Calculated results with some random noise added

approximate hybrid DFT (HSE06) run on monoclinic hafnium dioxide, C–F defect pair (CO–FO) (remark: C_O–F_O(+7) has rearranged away from the named sites; C_O–F_O(+7) may not be converged; C_O–F_O(+5) may not be converged) finished: transition level (5+/7+) above E_v = 2.1 eV
approximate hybrid DFT (HSE06) run on 4H-carborundum, substitutional Mg impurity at the Si site (MgSi) finished: donor level (0/1+) below E_c = 2.56 eV
approximate hybrid DFT (HSE06) run on monoclinic ordered Hf₀.₅Zr₀.₅O₂ (Pc), Ga–Ti defect pair (GaHf–TiHf), an ordered alloy (remark: the host may rearrange around Ga_Hf–Ti_Hf(+1); the host may rearrange around Ga_Hf(+1)) finished: binding energy (Ga_Hf¹⁺ + Ti_Hf⁰ → (Ga_Hf–Ti_Hf)¹⁺, positive = bound) = 0.21 eV
approximate hybrid DFT (HSE06) run on h-boron nitride, C–Si defect pair (CN–SiB) finished: binding energy (Fermi level at the valence band maximum, positive = bound) = -0.21 eV
approximate hybrid DFT (HSE06) run on alpha-quartz SiO2 (P3221), C on O's site next to Mg on Si's site (remark: C_O–Mg_Si(+1) may not be converged) finished: binding energy (C_O²⁺ + Mg_Si¹⁻ → (C_O–Mg_Si)¹⁺, positive = bound) = 8.24 eV
approximate hybrid DFT (HSE06) run on alpha-aluminium oxide, N–Zn defect pair (NO–ZnAl) (remark: N_O–Zn_Al(+4) may not be converged; the host may rearrange around N_O–Zn_Al(+3)) finished: transition level (3+/4+) above E_v = -0.04 eV
approximate hybrid DFT (HSE06) run on cubic carbon (Fd3̄m), Al–O defect pair (AlC–OC) (remark: Al_C–O_C(-3) may not be converged; at or just beyond a band edge in HSE06) finished: triple acceptor level (3−/2−) below E_c = -0.31 eV
approximate hybrid DFT (HSE06) run on monoclinic indium gallium zinc oxide (P2/m), Si–Sn defect pair (SiGa–SnIn), an ordered alloy finished: binding energy (Fermi level at the conduction band minimum, positive = bound) = -0.03 eV